Neural-network predictions for possibly hypothetical materials (not simulated directly).

1. ScWReO8 (P3m1): ML-r2SCAN α_V/3 at 300 K 11.7 10⁻⁶/K